Properties predicted by machine learning for real and hypothetical materials (not calculations)

## Ga$_{9}$Pd$_{2}$Y$_{3}$ in Immm
ML-r²SCAN results
unscreened plasma frequency: 3.42 eV

## Ir in Fm-3m, dilute Te solute
ML-r²SCAN results
solution enthalpy referenced to the pure solute element: 2.58 eV